Formula	Method	Remark	n-SBH [eV]
CuAl2 contact to Ga2AsSb(001)	ML-r2SCAN with HSE06 band edges	this method failed a lab check	0.1
NbB contact to H-terminated diamond(001)	ML-r2SCAN with HSE06 band edges	this method failed a lab check	4.6
MoNi3 on AlGaN2(000-1)	ML-r2SCAN with HSE06 band edges	this method failed a lab check	2.4
AgZn contact to 6H-SiC(0001)	ML-r2SCAN with HSE06 band edges	this method failed a lab check	1.2
Zr3Ga2 contact to ZnO(000-1)	ML-r2SCAN with HSE06 band edges	this method failed a lab check	0.0
AuSb2 contact to 4H-SiC(0001)	ML-r2SCAN with HSE06 band edges	this method failed a lab check	1.3
SrVO3 on Si(111)	ML-r2SCAN with HSE06 band edges	this method failed a lab check	0.5
VSn2 on diamond(001)	ML-r2SCAN with HSE06 band edges	this method failed a lab check	4.2
TaPd3 contact to Si(001)	ML-r2SCAN with HSE06 band edges	this method failed a lab check	0.6
TaMoN contact to Si(110), with segregated Ge	ML-r2SCAN with HSE06 band edges	this method failed a lab check	0.5
V3Si contact to AlAs(110)	ML-r2SCAN with HSE06 band edges	this method failed a lab check	0.7
Er2Pt on AlN(000-1)	ML-r2SCAN with HSE06 band edges	this method failed a lab check; 4f levels left out	2.0